Estimated by a model fitted to DFT

According to ML-estimated r2SCAN+rVV10, the NaCl-type ErAs(100)/orthorhombic Sr2SnS4(010) interface (remark: this method failed a lab check: work of separation) has a W_sep of 0.62 J m-2.
At the ML-estimated r2SCAN+rVV10 level, the SnSe(010) (Cmcm)/pyrite-type PtAs2(100) interface shows a W_sep of 0.76 J m-2.
According to ML-estimated r2SCAN+rVV10, the cubic ZrIr3(100)/tetragonal SnO2(100) interface (remark: this method failed a lab check: work of separation) has a W_sep of 3.01 J m-2.
At the ML-estimated r2SCAN+rVV10 level, Fm-3m CoSi2(110) on P63/mmc Tc(10-11) shows a W_sep of 4.74 J m-2.
At the ML-estimated r2SCAN+rVV10 level, I41md TaAs(001) on P63/m Nb3Se4(11-20) shows a W_sep of 1.73 J m-2.
According to ML-estimated r2SCAN+rVV10, the α-Al(110)/tetragonal KN3(001) interface (remark: this method failed a lab check: work of separation) has a W_sep of 0.32 J m-2.
At the ML-estimated r2SCAN+rVV10 level, the hexagonal NbN(10-12)/monoclinic CaGa4O7(100) interface (remark: this method failed a lab check: work of separation) shows a W_sep of 2.95 J m-2.
At the ML-estimated r2SCAN+rVV10 level, the hexagonal WN(0001)/trigonal SiO2(01-11) interface (remark: this method failed a lab check: work of separation) shows a W_sep of 2.5 J m-2.
At the ML-estimated r2SCAN+rVV10 level, the orthorhombic PtGe2(110)/spinel Mg2GeO4(110) interface (remark: this method failed a lab check: work of separation) shows a W_sep of 1.67 J m-2.
At the ML-estimated r2SCAN+rVV10 level, the cubic TiC(100)/tetragonal PrOBr(001) interface (remark: this method failed a lab check: work of separation) shows a W_sep of 0.3 J m-2.
According to ML-estimated r2SCAN+rVV10, the Ni(111)–MoSi2(001) (molybdenum disilicide type) interface (remark: this method has passed no lab check, and failed one on pairs that react) has a W_sep of 4.58 J m-2.
According to ML-estimated r2SCAN+rVV10, Pbam Ti9Se2(010) on I4/mmm Pt2Si(112) has a W_sep of 2.56 J m-2.
At the ML-estimated r2SCAN+rVV10 level, the cubic TiW(100) [bcc (100)]/cubic Mo3Si(100) interface shows a W_sep of 4.67 J m-2.
At the ML-estimated r2SCAN+rVV10 level, the loellingite FeAs2(001)/cubic ZnS(110) interface shows a W_sep of 1.01 J m-2.
At the ML-estimated r2SCAN+rVV10 level, P4/mbm Nb3B2(100) on C2/m ZnV2O6(001) (remark: this method failed a lab check: work of separation) shows a W_sep of 2.35 J m-2.
At the ML-estimated r2SCAN+rVV10 level, the post-perovskite CaPtO3(110)/cubic Rb2TeCl6(110) interface shows a W_sep of 0.98 J m-2.